Estimates, from a fitted model

In addition, the ML-estimated polycrystalline shear modulus of Ta$_{0.97}$Ti$_{0.03}$C$_{0.98}$ is 228 GPa.